Estimated by a model fitted to DFT

An extra, interstitial carbon atom beside fluorine substituting for silicon in 4H-SiC (P63mc) was studied in ML-HSE06, where its binding energy evaluated at mid-gap equals 4.45 eV.
A nearest-neighbor pair of a vacant Si site and Al substituting for Si in silicon was studied in ML-estimated HSE06, where its binding energy with pair and constituents neutral equals 1.76 eV.